Estimates, from a fitted model

For each compound: ML-estimated longitudinal wave velocity [km/s]; ML-estimated Debye characteristic temperature [kelvin]; ML-estimated volume per atom [Å³/atom]
LuCd0.94GaCo0.06: 3.95, 266, 21
rhombohedral AgCs2Br3 (R-3): 2.22, 111, 39
RhTiNi2P2: 6.4, 398, 12.4
Sc0.06Hf0.94RhSb: 4.64, 296, 20
Sc3Ge: 5.8, 376, 21
trigonal PbH2S2 (P-3m1): 2.58, 155, 19.6
orthorhombic Ti2SiH2O5 (Imm2): 7.1, 520, 10.9